Surrogate-model predictions

When W on Hf's site next to interstitial Li in monoclinic HfO2 [P21/c] is calculated with ML-HSE06 (remark: shallow levels aren't counted), the transition level ε(0/-2) measured down from the CBM is 0.55 eV.